Estimates, from a fitted model

# ML-estimated energy gap [eV]; ML-estimated volume per atom [Å³ per atom]; ML-estimated optical dielectric constant; ML-estimated Vickers hardness H_V [GPa]
NdAsS4, 2.42 24.0 5.9 2.19
NiPS0.9Se2.1, 1.33 20.5 9 2.98
LiCuHgSnO4, 1.72 13.02 5.0 3.63
LiTbSe2, 2.58 23.5 5.8 2.01
In2S1.21Te1.79, 1.47 31.8 7.0 1.53
Ca2FeOs0.2Ir0.8O6, 0.62 11.35 7.5 9.2
MoCl4, 1.48 23.9 4.7 1.68
Fe0.6Rh0.4Se3, 0.81 20.3 15 3.41
Cs4Ag9(SbSe3)4, 1.64 29.3 6.8 1.10
Cs2KScCl6, 5.57 31.8 2.7 0.91
AlO7PrSi2, 7.10 11.86 3.0 10.5
NaIn0.56Fe0.44O2, 2.52 11.69 3.9 4.46
C0.5Se0.5, 3.30 25.8 4.3 1.32
HfB1.95Dy0.05O5, 6.10 9.40 3.4 15.4
Cs2AgBi0.13Sb0.87Br6, 2.14 35.8 5.0 0.78
RbSmGeO4 (No. 19), 5.16 16.06 3.2 4.91
CaS4B2, 3.64 18.40 5.0 3.39
Ba2Sc0.6Er0.4SbO6, 4.32 14.20 4.0 9.1
Cs2Y2S5, 2.93 29.3 4.6 2.21
Hf0.15P4Os0.85, 0.48 15.51 16 12.4
CeCu0.75Ag0.25S2, 1.91 21.1 7.3 2.83
AsPb3Se4Cl, 1.27 27.3 11 0.70
Rb3Li(MoS4)2 (No. 164), 2.20 28.0 4.4 1.07
Cs2SnI5.3Cl0.7, 1.32 43.1 4.5 0.64
La2Ga0.33SbS4.94Se0.06, 1.85 24.2 7.4 2.45
Ag2TeSe3, 1.21 25.1 9 1.21
LaBe3As3, 0.31 17.52 13 5.8
NaK3S8Si3, 3.74 25.3 3.6 1.46
Rb4BiAs3Te7, 0.46 36.6 10 0.92
CsBa2Nb3S10, 1.54 25.3 7.1 2.26
K0.5Rb0.5Ag5P2S8, 2.55 22.3 5.5 1.44
TiSeO, 0.51 17.16 10 3.36